All values below are estimates from a machine-learned model of what the named method would give, not calculations or measurements. Some random noise has been added.

In the ML-DFT (r2SCAN) description of vanadium at an interstitial site at the interface that SiGe(100) forms with LaSe (remark: an idealized interface), the dopant segregation energy (positive if the dopant prefers the semiconductor interior to every interface site) is -1.86 eV.
When the Er (hcp)/Si(100) interface with antimony on a host lattice site (remark: an idealized interface) is treated with ML-DFT (r2SCAN), the segregation energy is -1.6 eV.
ML-DFT (r2SCAN) predicts the segregation energy per atom (most stable interface position minus a position inside the semiconductor) for an extra sodium atom between lattice sites in the interfacial region of Li/SiGe(110) (remark: an idealized interface) to be about -1.30 eV.
With ML-DFT (r2SCAN), the solute segregation energy (energy with the dopant at its preferred interface site less that with it in the semiconductor) for tantalum at an interstitial site in the interfacial region of Au3Zn (relaxed from COD 1510522)/Si(111) (remark: an idealized interface) is about -1.74 eV.
Here the segregation energy (energy change on moving the dopant from inside the semiconductor to its most stable interface site) for the chlorine interstitial at the boundary between Si(111) and a film of Zr2Si (relaxed from COD 2310931) (remark: an idealized interface) is given by ML-DFT (r2SCAN) as -2.3 eV.
Going by ML-DFT (r2SCAN), the interfacial segregation energy for substitutional gallium on the Si site at the boundary between SiGe(100) and a film of TiSi (FeB type) (remark: an idealized interface) should be -0.3 eV.
Density functional theory with ML-DFT (r2SCAN) puts the interface segregation energy for the sulfur-on-Si substitution at the buried interface of Al0.6Nd0.4O1.5-covered Si(100) (remark: an idealized interface; a learned potential made the glass) at -1.22 eV.
In ML-DFT (r2SCAN), the best-site segregation energy (interface minus semiconductor interior) associated with the titanium interstitial at an interface site in the TaPd3/Ge(111) stack (remark: an idealized interface) is about -2.70 eV.
As for a single tin atom replacing Si at the buried interface of Ir (fcc)-covered Si(111) (remark: an idealized interface), the interface segregation energy with ML-DFT (r2SCAN) comes out at about -0.32 eV.
For germanium substituting for Si at the buried interface of V4As3-covered Si(111) (remark: an idealized interface), the ML-DFT (r2SCAN) bulk-to-interface transfer energy (dopant energy at the best interface site minus that in the semiconductor) is -0.1 eV.
For sulfur occupying one Ge site at the buried interface of Sc-covered Ge(110) (remark: an idealized interface), the interfacial dopant segregation energy at the ML-DFT (r2SCAN) level of theory is about -3.3 eV.
We report the ML-DFT (r2SCAN) interfacial dopant segregation energy for carbon occupying one Si site located at the Si(100)/ErLaO3 boundary (remark: an idealized interface; a learned potential made the glass) as -1.3 eV.
Evaluating the interfacial dopant segregation energy for one tellurium atom in place of a host Si atom sitting between the VN film and the Si(111) surface (remark: an idealized interface) with ML-DFT (r2SCAN) gives -0.99 eV.
Result for the W_i defect at the interface of Sb on Si(100) (remark: an idealized interface), ML-DFT (r2SCAN) level, segregation energy (energy change on moving the dopant from inside the semiconductor to its most stable interface site): -0.7 eV.
In this work, the dopant segregation energy (positive if the dopant prefers the semiconductor interior to every interface site) for an interstitial cobalt atom sitting between the ScP film and the Si(100) surface (remark: an idealized interface) at the ML-DFT (r2SCAN) level is about -1.99 eV.
